Estimates for ideal, clean interfaces

ML-r²SCAN+rVV10 gives orthorhombic KO (110) with a trigonal Sm2O2Se (01-11) overlayer an interface separation energy of 0.8 J m⁻².
ML-r²SCAN+rVV10 gives Fd-3m LiGa(111) on P4/mmm TaRu(101) an interface separation energy of 2.3 J m⁻².
ML-r²SCAN+rVV10 predicts that hexagonal InGaO3 (0001) with a tetragonal BiOI (001) overlayer has an interface separation energy of 0.2 J m⁻².
ML-r²SCAN+rVV10 gives orthorhombic YSi (111) with an orthorhombic Cu2GeTe3 (010) overlayer an interface separation energy of 1.3 J m⁻².
ML-r²SCAN+rVV10 gives F-43m SiC(100) on Fd-3m Si(100) an interface separation energy of 4.2 J m⁻².
ML-r²SCAN+rVV10 predicts that cubic NaF (100) with a rock-salt NaI (100) overlayer has an interface separation energy of 0.3 J m⁻².
ML-r²SCAN+rVV10 gives Tl(0001) on La-ended La2SiO5(010) (X1 oxyorthosilicate structure) (remark: this method failed a lab check: a work of adhesion's change between two substrates) a work of interfacial separation per unit area of 0.6 J m⁻².
ML-r²SCAN+rVV10 predicts that bcc K (100) with a hexagonal LaZn5 (10-10) overlayer has an interface separation energy of 0.9 J m⁻².